Estimated by a model fitted to DFT

## TaC(001) with an Al(001) overlayer
surrogate r²SCAN+rVV10 results
remark: this method has passed no lab check, and failed one on pairs that react
work of separation: 1.73 J/m²